crystal	theory	remark	effective work function [eV]
amorphous HfO₂ with an Ir₃Mo overlayer	ML-r2SCAN meta-GGA	a learned potential made the glass; this method failed a lab check	4.52
amorphous ZrO₂ with a Ga₃Hf overlayer	ML-r2SCAN meta-GGA	a learned potential made the glass; this method failed a lab check	3.92